Machine-learning estimates, not calculations

ML-predicted HSE06 predicts that an interstitial O atom in the first coordination shell of a single S atom replacing O in monoclinic ZrO2 (remark: shallow levels aren't counted) has a ε(+4/+2) − E_V of 1.59 eV.
surrogate HSE06 predicts that substitutional In on the Ga site as a nearest neighbour of Lu at a site normally held by Ga in alpha-GaN has a Fermi-level-dependent binding energy at mid-gap of -0.04 eV.
ML-predicted HSE06 predicts that the 1NN complex of C substituting for La with substitutional C on the La site in rhombohedral LaAlO3 (R-3c) has a binding energy for C_La(-3) + C_La(-3) → C_La–C_La(-6) of 1.62 eV.
estimated HSE06 predicts that Ti on the Si sublattice in the first coordination shell of Sc substituting for Si in β-Si3N4 (P63/m) has a charge-conserving binding energy for Sc_Si(+1) + Ti_Si(0) → Sc_Si–Ti_Si(+1) of 0.33 eV.
estimated HSE06 gives the Se_O substitutional defect directly beside a single Si atom replacing Ge in quartz-type GeO2 (remark: shallow levels aren't counted) a (+2/+1) level measured from the valence band maximum of 0.99 eV.
surrogate r2SCAN predicts that diffusing Cr interstitials in charge state 0 in Si (diamond-cubic) has a hopping barrier for long-range diffusion of 0.95 eV.
ML-predicted HSE06 predicts that Hf on the Al sublattice immediately neighbouring an extra K atom between lattice sites in alpha-Al2O3 (R-3c) has a complex binding energy with E_F at the conduction band's bottom of 1.5 eV.
ML-estimated r2SCAN gives C(i) carrying total charge +2 in GaAs (zinc-blende) a migration energy of 1 eV.
ML-estimated HSE06 predicts that a single K interstitial as a nearest neighbour of substitutional As on the C site in diamond (C) (remark: shallow levels aren't counted) has a +2/+1 level relative to the VBM of 3.52 eV.
estimated HSE06 predicts that the 1NN complex of the S_As substitutional defect with substitutional N on the As site in cubic BAs (F-43m) has a fixed-charge binding energy (q = -1) of 0.86 eV.
ML-predicted HSE06 gives mobile interstitial Sr in charge state +2 in GaP (F-43m) (zinc-blende) an energy barrier for diffusion (excluding formation) of 1.44 eV.
surrogate HSE06 predicts that mobile interstitial Co [+1] in Sc2O3 (bixbyite) has an energy barrier for diffusion (excluding formation) of 1.36 eV.
ML-HSE06 gives a complex of a Ga_O substitution and a Ti atom occupying an Y site in cubic Y2O3 (Ia-3) a binding energy at E_F = mid-gap of 1.29 eV.
ML-predicted HSE06 predicts that one As atom in place of a host Si atom in the first coordination shell of the Ga-on-O substitution in α-quartz SiO2 has a binding energy of the complex formed via As_Si(0) + Ga_O(-1) → As_Si–Ga_O(-1) of 2.38 eV.
estimated HSE06 predicts that Ge on Zn's site next to Nb on Zn's site in zinc-blende ZnSe (F-43m) (remark: shallow levels aren't counted) has a distance of the +1/0 level below the conduction band of 0.51 eV.
estimated HSE06 gives Cl migration by the vacancy mechanism in CaF2 (Fm-3m) (fluorite-type, on F's site, paired with a vacancy of F, charge -1) a migration energy of 2.86 eV.